Source of all values: a machine-learned model estimating the named method's output, not calculations or measurements. Some random noise has been added.

Based on ML-r2SCAN meta-GGA, the dopant segregation energy (best interface site relative to the semiconductor interior, negative if the interface is preferred) for an extra Zr atom between lattice sites at the buried interface of NbGe2-covered Si(001) (remark: an idealized interface) is estimated at -2.2 eV.
Next is a substitutional arsenic impurity at the nitrogen site paired with gold at an interstitial site in beta-Si3N4, where ML-HSE06 hybrid DFT puts the binding energy E_b (positive = bound) for neutral defects at 1.1 eV.
ML-HSE06 hybrid DFT puts the binding energy (positive if they attract) (between neutral defects) for interstitial Au next to interstitial Co in diamond cubic Si (Fd-3m) at 1.4 eV.
According to ML-HSE06 hybrid DFT, the binding energy Eb for neutral pair from neutral constituents (energy released on pairing) for the Ni_i-F_i associate in bixbyite indium sesquioxide (No. 206) equals 2.9 eV.
Going by ML-r2SCAN meta-GGA, the interfacial segregation energy (energy at the preferred interface site, taking the semiconductor interior as zero) for the C-on-Ge substitution at the junction of HfSi2 (C49) and Ge(110) (remark: an idealized interface) should be about -0.90 eV.
Applied to interstitial Pd next to interstitial Zn in C (Fd-3m), ML-HSE06 hybrid DFT gives the pairing energy (energy cost of separating the pair) for neutral pair from neutral constituents as 3.6 eV.
The ML-r2SCAN meta-GGA number for the interfacial work of separation of Bi(0001) in contact with MoSi2(110) across an interface containing 7.3 H atoms per square nanometre (remark: not checked against measurements) is 0.4 J/m2.
The entry for Zr at an interstitial site placed at the Sr-on-Si(110) interface (remark: an idealized interface) records the ML-r2SCAN meta-GGA interfacial segregation energy (energy at the preferred interface site, taking the semiconductor interior as zero) as about -2.47 eV.
In ML-r2SCAN meta-GGA, the relaxed separation energy per unit area associated with C49-structured TiSi2(001) coated with Ag(111), with an amount of C equivalent to 0.68 ML at the boundary (remark: not checked against measurements) is 0.88 J/m2.
In this work, the binding energy (positive if they attract) (between neutral defects) for interstitial Nb next to interstitial O in rutile SnO2 (P42/mnm) at the ML-HSE06 hybrid DFT level is about 4.04 eV.
Result for the Mo interstitial at the interface of RuO2 on Si(001) (remark: an idealized interface), ML-r2SCAN meta-GGA level, interface segregation energy (referenced to the dopant inside the semiconductor, negative if the best interface site attracts it): -0.63 eV.
The ML-r²SCAN+rVV10 prediction for the work of separation after relaxation of Ni(001)/polar orthorhombic hafnia-structured ZrO2(100) with Cr impurities at 1.4e15 cm⁻² between film and substrate (remark: this method failed a lab check: a work of adhesion's change between two substrates) is 3.3 J/m2.
For the Pb (fcc)/Si(111) heterointerface hosting the Cu interstitial (remark: an idealized interface), ML-r2SCAN meta-GGA gives the segregation energy per atom (most stable interface position minus a position inside the semiconductor) as about -1.3 eV.
The ML-HSE06 hybrid DFT E_bind for neutral pair from neutral constituents (positive if bound) for a substitutional fluorine impurity at the silicon site paired with a substitutional lithium impurity at the silicon site in zinc blende Si0.5Ge0.5 (an ordered alloy) is 1.54 eV.
